Neither calculated nor measured, every value below is a machine-learned model's estimate of what the named method would find. Some random noise has been added.

The interstitial binding energy (relative to the existing neutral cluster and a distant neutral interstitial, positive if bound) that ML-estimated HSE06 assigns to the Hf_i defect bound to a single Sn3V defect in Ge (Fd-3m) is 2.43 eV.
Turning to the NMg3V complex in germanium (remark: all defects neutral), the ML-estimated HSE06 cumulative binding energy amounts to about 3.8 eV.
Our ML-estimated HSE06 estimate of the trap binding energy (last interstitial only, all species neutral, positive if trapped) for Al at an interstitial site bound to a cluster of three Te substituted next to a vacancy in Ge (Fd-3m) is about 2.0 eV.
With the ML-estimated HSE06 functional, the pairing energy (isolated neutral defects minus neutral pair, positive if bound) for the 1NN complex of a single W atom replacing Ge with Mn on the Ge sublattice in SiGe works out to about 0.6 eV.
Entry for a vacancy with two In and one B on neighbouring lattice sites in Si: ML-estimated HSE06 total association energy (energy released when the vacancy and all dopants come together, all species neutral) = 3.98 eV.
ML-estimated HSE06 puts the interstitial trapping energy for the complex formed when an interstitial Zr atom joins a vacancy decorated with three As on adjacent substitutional sites in Si (remark: all defects neutral) at about 2.22 eV.
For a defect pair in SiGe with the Co-on-Ge substitution next to a single Zn interstitial, ML-estimated HSE06 gives the complex binding energy (sum of the two neutral formation energies minus that of the neutral pair) as 2.3 eV.
Q: What is the ML-estimated HSE06 binding energy (drop in energy from two distant neutral defects to one neutral pair) for W on the Ge sublattice with an extra Zr atom between lattice sites as its nearest neighbour in SiGe (F-43m)? A: 1.9 eV.
Modelling a dopant-vacancy complex of composition Zn2MgV in silicon with ML-estimated HSE06, one finds that the total binding energy (energy released on assembling the neutral cluster from isolated neutral defects) is 5.8 eV.
The short answer is that the ML-estimated HSE06 total neutral-cluster binding energy for the vacancy-centred Si2Sb2V cluster in Ge is 2.89 eV.
The short answer is that the ML-estimated HSE06 trapping energy (energy released when the neutral cluster binds one more neutral interstitial) for one Cl atom in an interstitial position added to a vacant site bordered by three Bi in substitutional positions in silicon is 1.92 eV.
For the neutral-pair binding energy (positive when the pair is more stable than its separate neutral parts) of interstitial N immediately neighbouring one Ta atom in an interstitial position in Si, ML-estimated HSE06 yields about 2.1 eV.
